Formula, Space group, Theory, Remark, Highest-frequency Γ mode without LO–TO splitting [cm-1]
Ra6Sr2MgS9, R3m, ML-r²SCAN+rVV10, without LO-TO splitting, 286
Rb₃Sc(PO₄)₂, P3̄m1, ML-r2SCAN, without LO-TO splitting, 1143
barium chloride fluoride, P4/nmm, ML-r²SCAN+rVV10, without LO-TO splitting, 279
ScAs, Fm-3m, ML-r2SCAN, without LO-TO splitting, 230